crystal & theory & remark & static relative permittivity \\
\hline
melt-quenched amorphous Sn17.4Ta13.7O68.9 & ML-r2SCAN & a learned potential made the glass & 16.0 \\
melt-quenched amorphous Si21.1Zr9.2Bi3.7O66 & ML-r2SCAN & a learned potential made the glass & 8.2 \\
melt-quenched amorphous Ge28.3Ba7.5O64.2 & ML-r2SCAN & a learned potential made the glass & 9.0 \\
melt-quenched amorphous Si25.4B7.5La4.5O50.1N12.5 & ML-r2SCAN & a learned potential made the glass & 6.77 \\
melt-quenched amorphous Zr18.7La16.2Ti1.1O64 & ML-r2SCAN & a learned potential made the glass & 24.6 \\
melt-quenched amorphous germanium-antimony-selenium-sulfur (9 at.% Ge, 7 at.% Sb, 26 at.% Se and 58 at.% S) & ML-r2SCAN & a learned potential made the glass & 7.5 \\
melt-quenched amorphous Si24.3Al10.3Ca6.6O35.3N23.5 & ML-r2SCAN & a learned potential made the glass & 8.4 \\
melt-quenched amorphous germanium-tellurium-selenium (61 at.% Ge, 22 at.% Te and 17 at.% Se) & ML-r2SCAN & a learned potential made the glass & 25.5 \\
melt-quenched amorphous Ba20.5La21Ti2.2O56.3 & ML-r2SCAN & a learned potential made the glass & 20.5 \\
amorphous Hf58La23Si14Al5 oxynitride with 25% N & ML-r2SCAN & a learned potential made the glass & 19.9 \\
melt-quenched amorphous lead-germanium-arsenic (46 at.% Pb, 33 at.% Ge and 21 at.% As) & ML-r2SCAN & a learned potential made the glass & 28.5 \\
amorphous Hf55In30Ta15 oxide & ML-r2SCAN & a learned potential made the glass & 18.5 \\